| compound | symmetry | method | electron effective mass m* [m0] |
|---|---|---|---|
| W2O11P2 | Pnnm, orthorhombic | ML-DFT (r2SCAN) | 1.95 |
| BiCu3Pu2B2S9 | Imm2, orthorhombic | ML-DFT (r2SCAN) | 8.6 |
| Hg2Li4O3 | C2/m, monoclinic | ML-DFT (r2SCAN) | 0.61 |
| Rb2YGaSi4O12 | C2/c | ML-DFT (r2SCAN) | 0.50 |
| NaH2PO2 | C2/c, monoclinic | ML-DFT (r2SCAN) | 1.43 |
| Ga4HCl6 | Pmn21, orthorhombic | ML-r2SCAN+rVV10 | 1.44 |
| CoNBr2 | C2/m, monoclinic | ML-r2SCAN+U+rVV10 | 8.3 |
| PtK2O3 | P1, triclinic | ML-DFT (r2SCAN) | 7.2 |
| ZrSc3K3Se8 | R-3m, rhombohedral | ML-r2SCAN+rVV10 | 0.82 |
| C4H10N12O2 | Cc, monoclinic | ML-r2SCAN+rVV10 | 11.0 |
| Pd3MoCa6Ra2F26 | Pmm2, orthorhombic | ML-DFT (r2SCAN) | 13.2 |
| Sc2V2O7 | P-1 | ML-r2SCAN+U | 5.4 |
| RbH2SeI | Pmma | ML-r2SCAN+rVV10 | 0.38 |
| As3O7 | Pmmn, orthorhombic | ML-r2SCAN+U+rVV10 | 0.62 |
| Ta2Ba3Se9 | P21/c, monoclinic | ML-DFT (r2SCAN) | 1.36 |
| Al35O3N33 | P3m1 | ML-DFT (r2SCAN) | 0.45 |
| K3BrCl2 | Pmma, orthorhombic | ML-DFT (r2SCAN) | 0.43 |
| C12H15I3O4 | P1, triclinic | ML-r2SCAN+rVV10 | 5.3 |
| MgCs2Cl4 | Pmma, orthorhombic | ML-DFT (r2SCAN) | 0.41 |
| Ce3V2O4F14 | P-1 | ML-r2SCAN+U+rVV10 | 48 |
| silver titanium phosphate (AgTi2(PO4)3) | R-3c, rhombohedral | ML-DFT (r2SCAN) | 14.1 |
| In3ScY2Se6 | C2/m, monoclinic | ML-r2SCAN+rVV10 | 0.95 |
| C10H8CoN8O2 | P-1, triclinic | ML-r2SCAN+rVV10 | 11.8 |
| BiSF | P-6m2 | ML-DFT (r2SCAN) | 0.273 |
| ZrGa2Cl8 | C2/c, monoclinic | ML-r2SCAN+U+rVV10 | 8.3 |
| As5H22C30N5O2 | P-1, triclinic | ML-DFT (r2SCAN) | 6.1 |
| Bi2SrF8 | C2/m, monoclinic | ML-DFT (r2SCAN) | 1.23 |
| ordered Cd0.25Mg0.75Se | P-4m2, tetragonal | ML-r2SCAN+rVV10 | 0.210 |
| BaK2I4 | Cmmm, orthorhombic | ML-r2SCAN+rVV10 | 0.56 |
| CaSr2Si2O7 | P21/c, monoclinic | ML-DFT (r2SCAN) | 0.48 |
| C11H18N2Se3S2 | C2221, orthorhombic | ML-r2SCAN+rVV10 | 3.3 |
| CrCu2KCl8 | P-1, triclinic | ML-r2SCAN+U+rVV10 | 11.6 |